BaBe2ZnPdF10 (P312, No. 149) by ML-DFT-r2SCAN → phonon free energy at 200 K 43 meV per atom
LiAcTh2P4 (Fdd2, No. 43) by ML-r2SCAN shifted to the HSE06 gap → long-wavelength birefringence 0.09
Cu(111) on Al-ended Ti2AlN(0001) (211 MAX structure) by ML-r2SCAN+rVV10 (remark: this method failed a lab check) → equilibrium contact angle 37 degrees
ordered MnSi0.5Ge0.5N2 (P31m, No. 157) by ML-DFT-r2SCAN → spin polarization of the current 13 %